Calculated results with some random noise added

approximate HSE06 run on baddeleyite-type HfO2, niobium atom occupying a hafnium site beside magnesium on the hafnium site (remark: the host may rearrange around Mg_Hf–Nb_Hf(+1)) finished: binding energy (positive if they attract) (Mg_Hf(0) + Nb_Hf(+1) → Mg_Hf–Nb_Hf(+1)) = 0.34 eV